Estimates, from a fitted model

# ML-estimated fundamental gap [eV]; ML-estimated thermal conductivity [W/mK]; ML-estimated Debye temperature θ_D [K]; ML-estimated optical dielectric constant
Ca2P3I is 1.66 1.7 290 7.3
B0.95Ge0.05 is 1.89 35 1100 8
Hf0.2Ti0.8Se2 is 0.09 2.6 220 15
CuClSN is 2.45 1.9 220 4.8
TlLiS is 1.79 1.0 160 7.1
Hg0.99Pt0.01S is 1.88 1.0 140 7.4
Cs0.9Rb0.1ErZnSe3 is 2.52 0.9 180 5.1
Rb0.1Cs0.9Na2Sb is 0.82 0.70 160 7.2
Tl4Pb0.94Mn0.06I6 is 2.38 0.29 97 6.7
Se0.01Te0.99 is 0.35 1.7 150 25
Cd3BSe4F is 2.31 1.0 180 5.4
Cs2Ge3MgS0.48Se7.52 is 2.16 0.57 160 4.8
Dy2ZnTe4 is 0.94 1.1 180 8
SnSe0.06Te0.94 is 0.22 2.2 200 44
RbAsBaO4 is 5.38 1.7 290 2.9
Er2Cd9As3S12Br9 is 2.49 0.54 190 5.4
Lu0.67Ho0.33VO4 is 3.66 6.4 410 4.0
Ge0.95Au0.05Cl4 is 3.70 1.2 150 2.8
GaNiB5O10 is 4.72 7.8 880 3.1
GaAs0.92N0.08 is 1.16 11 350 11
Pr2Dy2Tm2SeO8 is 3.52 2.6 370 4.4
Sr2Pr0.05Al0.95SbO6 is 4.53 4.2 570 3.6
Nd2SnO5 is 4.26 3.1 400 4.1
La2Mg(TeO)2 is 2.56 2.6 250 6.2
SmP2BiO8 is 4.34 1.8 390 3.6
Rb2Bi8S13 is 1.06 0.63 180 11
CClTi is 1.12 13 350 6.4
YbBi2FO4 is 2.57 1.9 290 4.6
tetragonal TiSeO [#129] is 0.50 4.4 290 11
Pt0.4Pd0.6As2 is 0.43 7.2 350 27
Tb3Mg0.5Si0.8Ge0.2S7 is 2.65 1.0 310 6.1
Rb6Ta2.64Nb1.36Se22 is 1.46 0.59 150 6.0